Surrogate-model predictions

ML-predicted r2SCAN+rVV10 predicts that Pm-3m ZrRu(100) with a P6/mmm ZrB2(10-11) overlayer has a work of separation of 4.43 J/m². ML-predicted r2SCAN+rVV10 gives Fm-3m Pb(111) on P63/mmc Hf3Al3C5(0001) a work of separation of 1.81 J/m². ML-predicted r2SCAN+rVV10 predicts that P-6m2 NbN(10-12) with an I4/mmm ZrH2(101) overlayer has a work of separation of 3.5 J/m². ML-predicted r2SCAN+rVV10 predicts that P4/nmm SmSF(001) with a Fm-3m NdSe(100) overlayer (remark: this method failed a lab check: work of separation) has a work of separation of 1.34 J/m². ML-predicted r2SCAN+rVV10 gives R-3m KLaO2(0001) with a Pnnm Zr2Se(010) overlayer (remark: this method failed a lab check: work of separation) a work of separation of 0.45 J/m². ML-predicted r2SCAN+rVV10 gives F-43m SiGe(110) with a Fm-3m PtIn2(111) overlayer (remark: this method failed a lab check: work of separation) a work of separation of 1.62 J/m². ML-predicted r2SCAN+rVV10 predicts that Fm-3m Na2O(111) with a Fm-3m Li2O(111) overlayer has a work of separation of 0.65 J/m². ML-predicted r2SCAN+rVV10 gives P21/c Pd7Se2(100) with a P42/mnm MoO2(101) overlayer a work of separation of 1.71 J/m². ML-predicted r2SCAN+rVV10 predicts that Be(0001) on top of rhombohedral perovskite-type LaAlO3(10−14) (remark: this method failed a lab check: a work of adhesion's change between two substrates) has a work of separation of 1.26 J/m². ML-predicted r2SCAN+rVV10 predicts that R-3m CaUO4(01-12) with a C2/m Ga2O3(100) overlayer has a work of separation of 0.8 J/m². ML-predicted r2SCAN+rVV10 predicts that P213 PdGa(100) on Fm-3m BaO(100) (remark: this method failed a lab check: work of separation) has a work of separation of 0.89 J/m². ML-predicted r2SCAN+rVV10 predicts that R-3m As(0001) with a Fm-3m Ag(111) overlayer has a work of separation of 0.95 J/m².